Crystal; Space group; Theory; Result
Rb2KPaF8; I-4m2; ML-r²SCAN shifted to the HSE06 gap; birefringence at a wavelength of 589 nm 0.0034
Ba6Nb2O11; P1; ML-DFT-r2SCAN; optical reflectivity at photon energies below E_g 0.113
Ac3IrO7; P21/m; ML-DFT-HSE06; electronic dipole polarizability 23.8 Å³ per formula unit
LaMgZnCu2; I-4m2; ML-DFT-r2SCAN; ε_2^inter(0.5 eV) 86
K7PbCo2B15O30; R32; ML-r²SCAN shifted to the HSE06 gap with spin–orbit coupling; n_o(589 nm) 1.59
C8H12N2SiO4V2; P21; ML-r²SCAN+rVV10; predicted slope of the minimum direct gap vs. ln(V/V_0) 0.44 eV
Li4Hg3Sb; Im-3m; ML-r²SCAN+rVV10; predicted E_gap with SO coupling 0.00 eV
NpSe2Br2; C222; ML-r²SCAN+rVV10 shifted to the HSE06 gap; ideal solar cell efficiency for a 0.5 μm thick absorber with direct absorption only 27.6 %